Estimates from a network trained on simulations for materials that may not exist (not first-principles results):

We ran ML-r²SCAN+rVV10 on amorphous La72Ni28 oxide (remark: a learned potential made the glass) and found that its dens. is 6.19 g cm⁻³.
When Ta20.6Ti6.3Ge3O70.1 glass is calculated with ML-r²SCAN+rVV10 (remark: a learned potential made the glass), the dens. is 6.59 g cm⁻³.
When amorphous Ge13As15Se22Te50 is calculated with ML-r²SCAN+rVV10 (remark: a learned potential made the glass), the dens. is 5.08 g cm⁻³.
We ran ML-r2SCAN on amorphous Fe51Co24Si11Ge14 (remark: a learned potential made the glass) and found that its dens. is 7.67 g cm⁻³.